Estimates for ideal, clean interfaces

Crystal & Method & Remark & W_sep [J/m^2] \\
\hline
P63/mmc LiNbO2(0001) on P4/mbm KAlF4(102) & ML-estimated r²SCAN+rVV10 & - & 0.66 \\
Cu₃Au (111)/Mg (101̄0) interface & ML-estimated r²SCAN+rVV10 & - & 2.27 \\
SnF₃ (111)/BaBiO₃ (001) interface & ML-estimated r²SCAN+rVV10 & - & 1.37 \\
SrPd₅ (101̄0)/TaN (101̄0) (P6̄2m) interface & ML-estimated r²SCAN+rVV10 & - & 4.25 \\
NaCl (110)/ZnAs (010) interface & ML-estimated r²SCAN+rVV10 & - & 0.38 \\
HfSi₂ (010)/MgO (100) interface & ML-estimated r²SCAN+rVV10 & this method failed a lab check: work of separation & 0.71 \\
Nb (111)/KTaO₃ (110) interface & ML-estimated r²SCAN+rVV10 & this method failed a lab check: work of separation & 2.02 \\
Ge (100)/ZnGa₂Se₄ (001) interface & ML-estimated r²SCAN+rVV10 & - & 1.55 \\
CoSi₂ (110)/TiSi (001) interface & ML-estimated r²SCAN+rVV10 & - & 2.79 \\
Ta₂N (112̄1̄)/WC (101̄0) interface & ML-estimated r²SCAN+rVV10 & - & 5.46 \\
Cu (110)/V₂B₃ (010) interface & ML-estimated r²SCAN+rVV10 & - & 3.95 \\
RbAu (100)/AgCl (100) interface & ML-estimated r²SCAN+rVV10 & - & 0.72 \\
Ti₃AlC (111)/SrSn (010) interface & ML-estimated r²SCAN+rVV10 & - & 1.56 \\
Co₂MnSn (110)/LaYO₃ (001) interface & ML-estimated r²SCAN+rVV10 & this method failed a lab check: work of separation & 1.96 \\
In (110)/NiMnSb (110) interface & ML-estimated r²SCAN+rVV10 & - & 1.53 \\
Mg (0001)/TbHg (100) interface & ML-estimated r²SCAN+rVV10 & - & 1.71 \\
ThRh₃ (100)/Te₂SO₇ (010) interface & ML-estimated r²SCAN+rVV10 & this method failed a lab check: work of separation & 0.87 \\
Fddd InOF(101) on Pnma YF3(010) & ML-estimated r²SCAN+rVV10 & - & 1.34 \\
Fm-3m Ir(111) on Fm-3m LiCl(100) & ML-estimated r²SCAN+rVV10 & this method failed a lab check: work of separation & 0.49 \\
YB₂ (101̄1)/NiB (010) interface & ML-estimated r²SCAN+rVV10 & - & 2.8 \\
InSb (111)A/KLaTe₂ (0001) interface & ML-estimated r²SCAN+rVV10 & - & 0.4 \\
SrSe (100)/Li₃Sb (110) interface & ML-estimated r²SCAN+rVV10 & - & 0.74 \\
ZnTiO₃ (0001)/TlAgTe (001) interface & ML-estimated r²SCAN+rVV10 & - & 0.88 \\
Fm-3m Ni(100) on R-3m NaInS2(10-14) & ML-estimated r²SCAN+rVV10 & this method failed a lab check: work of separation & 1.92 \\
Ta₂C (0001)/6H SiC (0001)B interface & ML-estimated r²SCAN+rVV10 & this method failed a lab check: work of separation & 5.59 \\
Al (001)/orthorhombic perovskite-type LaGaO₃ (120) interface & ML-estimated r²SCAN+rVV10 & this method failed a lab check: a work of adhesion's change between two substrates & 1.34 \\
CdSnAs₂ (101)/MgF₂ (110) interface & ML-estimated r²SCAN+rVV10 & - & 0.39 \\
NbAu₂ (101̄0)/CaO (100) interface & ML-estimated r²SCAN+rVV10 & this method failed a lab check: work of separation & 1.37 \\
Ni₃Sn₄ (001)/Bi₂Se₃ (0001) interface & ML-estimated r²SCAN+rVV10 & this method failed a lab check: work of separation & 0.63 \\
Pb (001)/rock salt-type TiN (001) interface & ML-estimated r²SCAN+rVV10 & this method has passed no lab check, and failed one on pairs that react & 0.8 \\
Ni₃Sn₄ (001)/CrSb (0001) interface & ML-estimated r²SCAN+rVV10 & - & 1.82 \\
Cu (111)/NdOCl (001) interface & ML-estimated r²SCAN+rVV10 & this method failed a lab check: work of separation & 0.39 \\